Surrogate-model predictions

Pm-3m CoGa(111) on P-62m CaAgAs(0001); ML-r²SCAN+rVV10 (remark: this method failed a lab check: work of separation); interface separation energy: 1.9 J m⁻²